Surrogate-model predictions

HfMo2(111) on top of trigonal La2O3(0001)
functional: surrogate r²SCAN+rVV10
remark: this method failed a lab check: work of separation
work of separation: 1.9 J/m²

I4/mcm Fe2B(211) on Fm-3m TbAs(100)
functional: surrogate r²SCAN+rVV10
work of separation: 2.1 J/m²

Fm-3m CdF2(111) on I4/mmm Ca4Bi2O(001)
functional: surrogate r²SCAN+rVV10
work of separation: 0.9 J/m²

IrSi(011) on top of Ti2O(01-11)
functional: surrogate r²SCAN+rVV10
work of separation: 3.6 J/m²